Estimates, from a fitted model

# ML-estimated minimum direct gap [electron volts]; ML-estimated thermal conductivity [W/(cm K)]; ML-estimated atomic volume [Å³/atom]; ML-estimated temperature of fusion [K]; ML-estimated energy gap [eV]
CaSc1.98Al0.02S4 is 2.55 0.0275 20.7 1820 2.49
Ge0.6Sn0.4S is 1.45 0.0099 22.4 899 1.37
Si0.0442P0.0018O0.945Sn0.009 is 2.90 0.0192 15.18 309 3.03
BiS0.89Se0.11I is 1.58 0.0064 30.2 808 1.50
PrNaP2O6 is 6.52 0.0169 13.44 1335 6.00
GeS0.4Se0.6 is 1.33 0.0139 21.8 872 1.33
P2H8CuCl2Br2 (space group Cmce) is 2.80 0.0132 14.98 399 2.76
Sn2K2Eu3S8 is 2.01 0.0125 27.3 1275 1.81
BiCsTe2O8 (space group P-1) is 3.38 0.0146 15.39 1263 2.65
ScCl0.02N0.98 is 1.94 0.209 11.37 3238 1.31
Fe2S3O8 is 2.99 0.0259 13.35 841 3.24
(CH3SH3)3Bi2Cl9 is 3.58 0.0080 15.49 421 2.78
GeMoS4 (space group P63/mmc) is 1.58 0.086 20.0 1239 1.63
LaMoN2.95Ga0.05 is 1.85 0.066 13.02 1776 1.13
In2Al4LaP7 is 1.87 0.0318 22.1 1527 1.59
Mg2Zn3WO8 is 4.23 0.0264 10.71 1664 3.64
Sb1.96Cr0.04Te3 is 0.16 0.0121 31.7 860 0.27
CuFeSrTe3 is 0.53 0.0116 26.9 1128 0.38
Ge2P2S6 is 2.75 0.0284 23.0 746 2.62
C0.95N0.05 is 2.11 0.83 9.03 1767 1.81
GeSn2N4 is 2.37 0.196 11.96 1553 1.95
O3H18N3Sb2Br9 is 3.63 0.0071 15.59 453 2.94
Sn0.97Al0.03S is 1.32 0.0128 24.6 1071 1.14
MnBiW2O8 is 2.43 0.0173 12.88 1346 2.45
ZnAl0.55Ga1.45O4 is 5.45 0.084 10.14 2023 4.95
GaEuAs2 is 1.11 0.0306 24.8 1354 0.86
Ge0.891In0.109Se is 1.31 0.0084 24.6 826 1.26
SnRb5As3 is 1.13 0.0069 37.0 912 0.75
AuB0.1C0.9N is 2.67 0.0319 17.42 632 2.63
SP4 is 1.94 0.077 21.6 699 1.37
AsP3S9 is 2.69 0.0195 24.7 596 2.59
Te6As is 0.54 0.0499 32.2 599 0.51